Calculated results with some random noise added

## SiC in F-43m, O hopping via vacancies, 3C, on Si's site, paired with a vacancy of Si, charge 0, unpaired electrons: 2
approximate HSE06 results
remark: The search reached its limit of time before it had tried every likely hop, so a lower path is likelier than usual; In r2SCAN the search met a form with two or more host atoms on other elements' sites, 4.7 eV under the path's top; The r2SCAN search in 128 sites also met a path whose top is at only about 6.1 eV; If the spin changes on the way, to 0 unpaired electrons, the barrier in r2SCAN could be as low as 4.90 eV, or lower if opposite spins part; If the spin changes on the way, to 0 unpaired electrons, the barrier in HSE06 could be as low as 5.23 eV, or lower if opposite spins part; In r2SCAN, in the smaller cell, this record's own spin lies at only 5.03 eV at the highest saddle of the path with 0 unpaired electrons
rate-limiting migration barrier (in all three dimensions): 6.91 eV

## HfZrO4 in Pc, C substituting for O next to Ta replacing a Hf atom, an ordered alloy
approximate HSE06 results
energy of the +3/-1 transition above the valence band top: 3.15 eV